Crystal & Space group & Theory & Remark & Result \\
\hline
In0.375Ga0.625As/In0.625Al0.375As0.5P0.5 interface (substrate: In0.625Al0.375As(001)) & - & ML-HSE06 with spin–orbit coupling & this method failed a lab check & conduction band step from In0.375Ga0.625As to In0.625Al0.375As0.5P0.5 0.58 eV \\
Ba2SrSi2 & P4/mbm & ML-r²SCAN, quasi-harmonic to first order & - & r²SCAN orientation-averaged coefficient of linear thermal expansion at room temperature 16.2 10⁻⁶/K \\